Surrogate-model predictions

ML-HSE06 gives Ge on Si's site next to interstitial Be in alpha-quartz SiO2 (P3221) a pair binding energy (positive if bound) for Fermi energy at mid-gap of 0.1 eV.
ML-estimated HSE06 predicts that the Fe–O complex (Fe_i–O_Se) in cubic zinc monoselenide (remark: shallow levels aren't counted) has a trap level E_t − E_v (+2/+1) of 0.5 eV.
ML-predicted HSE06 gives the In–As complex (InC–AsSi) in 4H-carborundum (remark: shallow levels aren't counted) a trap level E_t − E_v (+2/+1) of 0.46 eV.
ML-estimated HSE06 gives the Ta–Lu complex (TaHf–LuHf) in hafnium(IV) oxide (Pca21) a pair binding energy (positive if bound) for Lu_Hf (q = -1) + Ta_Hf (q = -2) ⇌ (Lu_Hf–Ta_Hf) (q = -3) of -0.07 eV.
ML-estimated HSE06 predicts that the Cr–C complex (Cr_i–C_N) in wurtzite aluminium nitride (P63mc) has a pair binding energy (positive if bound) for Fermi energy at the valence band edge of -0.08 eV.
ML-predicted HSE06 gives interstitial vanadium complexed with As at the Al position in α-aluminum(III) oxide (R-3c) a pair binding energy (positive if bound) for As_Al (q = 0) + vanadium_i (q = +2) ⇌ (As_Al–vanadium_i) (q = +2) of 1.05 eV.
ML-estimated HSE06 gives the C–P complex (C_i–P_B) in h-boron nitride (P63/mmc) (remark: shallow levels aren't counted) a trap level E_t − E_v (+1/0) of 2.47 eV.
ML-estimated HSE06 gives the Te–Sb complex (TeO–SbGe) in rutile germanium(IV) oxide a pair binding energy (positive if bound) for Sb_Ge (q = +1) + Te_O (q = +2) ⇌ (Sb_Ge–Te_O) (q = +3) of -0.76 eV.
surrogate HSE06 gives the W–C complex (WAl–CAs) in zinc blende aluminium arsenide (F-43m) a pair binding energy (positive if bound) for Fermi energy at the valence band edge of 1.3 eV.
surrogate r2SCAN predicts that migration of the vanadium interstitial in zinc blende gallium(III) antimonide (q = +1) has a migration barrier of 0.89 eV.
ML-estimated HSE06 gives the vacancy–P complex (VN–PGa) in wurtzite gallium mononitride (P63mc) (remark: shallow levels aren't counted) an acceptor ionization energy (0/-1) of 3.14 eV.
ML-HSE06 predicts that the Zn–W complex (ZnHf–WHf) in ordered Hf0.5Zr0.5O2 (Pc) (an ordered alloy) has a pair binding energy (positive if bound) for W_Hf (q = +2) + Zn_Hf (q = +2) ⇌ (W_Hf–Zn_Hf) (q = +4) of -0.07 eV.
ML-predicted HSE06 predicts that interstitial N next to interstitial Ni in diamond cubic Si (Fd-3m) has a pair binding energy (positive if bound) for N_i (q = 0) + Ni_i (q = 0) ⇌ (N_i–Ni_i) (q = 0) of 0.76 eV.
surrogate HSE06 gives the W–W complex (WLa–WLa) in hexagonal lanthanum sesquioxide a pair binding energy (positive if bound) for W_La (q = -1) + W_La (q = -1) ⇌ (W_La–W_La) (q = -2) of 1.57 eV.
ML-predicted HSE06 predicts that the Sc–In complex (ScZr–InZr) in monoclinic zirconium(IV) oxide (P21/c) (remark: shallow levels aren't counted) has a trap level E_t − E_v (0/-2) of 1.17 eV.
estimated HSE06 gives the vacancy–Ge complex (VZn–GeZn) in zinc blende ZnS (remark: shallow levels aren't counted) a trap level E_t − E_v (0/-2) of 2.59 eV.